## WO<sub>2</sub>F<sub>2</sub> in #14, (001) facet, from the bulk band edges
ML-HSE06 results
ionization potential: 10.39 eV

## Cs<sub>2</sub>Te<sub>2</sub> in #55
ML-r2SCAN+rVV10 results
hole mass: 0.84 m_e

## CdPdHgF<sub>6</sub> in #146, (02-21) facet
ML-r2SCAN results
surface energy: 0.49 J/m²

## Ba<sub>x</sub>Pb<sub>1−x</sub>HfO<sub>3</sub> (x = 0.5)/K<sub>x</sub>Ag<sub>1−x</sub>TaO<sub>3</sub> (x = 0.5) heterostructure on a (001) PbZr<sub>0.5</sub>Hf<sub>0.5</sub>O<sub>3</sub> substrate
an ML model of a dielectric-dependent hybrid+SOC results
remark: this method failed a lab check
hole barrier from the first layer into the second: 0.23 eV

## AuSmSi in #129
ML-r2SCAN results
shear modulus: 52 GPa

## Ge<sub>2</sub>PuO<sub>6</sub> in #58
ML-HSE06 results
estimated band gap: 2.87 eV

## Ga<sub>4</sub>Sb<sub>2</sub>O<sub>9</sub> in #165
ML-r2SCAN results
electronic permittivity: 4.38

## B<sub>2</sub>O<sub>3</sub> in #12
ML-r2SCAN+D4 results
bulk modulus: 50.0 GPa